Estimates from a network trained on simulations for known or invented materials

crystal & space group & system & method & defect formation enthalpy ΔH$_f$ [eV] \\
\hline
Rb$_3$HTe$_2$O$_8$ & C2/m, no. 12 & neutral vacancy on the O sublattice, O-rich regime & ML-r²SCAN+U & 1.00 \\